Every entry in this file is a machine-learned estimate of what the listed functional would return, not a calculated or measured result. Some random noise has been added.

Property: work of separation (relaxed separated slabs minus the joined interface, per unit area, with the impurity on its preferred side); system: a layer of Pb(001) on a substrate of Mo$_2$C(111) with 12.9 atoms of Cl per square nanometre sandwiched between them (remark: this method has passed no lab check, and failed one on pairs that react); estimated r2SCAN+rVV10 value: about 1.7 J/m².
Our estimated r2SCAN+rVV10 estimate of the relaxed work of separation (cost per unit area of detaching the film, with the impurity on the more favourable face) for Al$_3$Sc(111) on Al-terminated Ta$_2$AlC(0001) with H impurities at 5.7e14 cm⁻² where the two meet (remark: this method has passed no lab check, and failed one on pairs that react) is 1.9 J/m².
The predicted relaxed adhesion energy (work per area to split the interface, minimized over which surface keeps the impurity) for the interface between Sn(100) and β-silicon nitride-structured Si$_3$N$_4$(0001) containing 12.0 atoms of F per square nanometre (remark: this method failed its lab check), using estimated r2SCAN+rVV10, is 1.3 J/m².
What does estimated r2SCAN meta-GGA give for the relaxed interfacial work of separation of an overlayer of Ni(111) on N-terminated ε-TaN-structured TaN(11-21) with 1.0e15 C atoms per square centimetre at the buried interface (remark: not checked against measurements)? about 2.1 J/m².
For the Co(0001)/TiO2-terminated SrTiO$_3$(001) interface after the addition of C at an areal density of 14.5 nm^-2 (remark: not checked against measurements), the relaxed separation energy per unit area expected from estimated r2SCAN meta-GGA is about 0.5 J/m².
In estimated r2SCAN meta-GGA, the relaxed work of separation (impurity left on the energetically preferred surface) associated with the Cu(001)/Sb$_2$O$_3$(100) interface with an amount of H equivalent to 0.14 ML (remark: not checked against measurements) is 0.3 J/m².
Entry for the In(101)-on-MoC(10-11) interface carrying 1/2 ML of S (remark: this method has passed no lab check, and failed one on pairs that react): estimated r2SCAN+rVV10 work of adhesion (energy per area to part the interface into relaxed surfaces, leaving the impurity where the energy is lower) = 1.3 J/m².
We consider the Au(111)/IrO$_2$(110) stack with 1.1e15 atoms/cm² of Mg between the layers (remark: not checked against measurements), for which the estimated r2SCAN meta-GGA relaxed work of separation (impurity left on the energetically preferred surface) is 2.5 J/m².
Modelling Ni(001) on LiTaO$_3$(11-20) with P at an areal density of 11.1 nm^-2 where the two meet (remark: not checked against measurements) with estimated r2SCAN meta-GGA, one finds that the work of separation is 0.77 J/m².
With estimated r2SCAN meta-GGA, the relaxed film-substrate work of separation for Mo(110)/Mo-terminated SrMoO$_3$(001) with a sheet density of 9.6e14 Zr atoms per cm² between film and substrate (remark: not checked against measurements) is about 3.1 J/m².
With the estimated r2SCAN meta-GGA functional, the relaxed adhesion energy (work per area to split the interface, minimized over which surface keeps the impurity) for Co(0001)/CaF$_2$(111) with F at a coverage of 0.43 ML between film and substrate (remark: not checked against measurements) works out to about 0.2 J/m².
Going by estimated r2SCAN meta-GGA, the impurity-modified work of separation for Ta(110) on baddeleyite-structured HfO$_2$(001) with 3/4 ML of F where the two meet (remark: not checked against measurements) should be 1.16 J/m².
Applied to Ni(001) on rutile-structured TiO$_2$(110) with B at 6.5 atoms per nm² between them (remark: this method failed a lab check: a work of adhesion's change between two substrates), estimated r2SCAN+rVV10 gives the relaxed separation energy per unit area as 1.68 J/m².
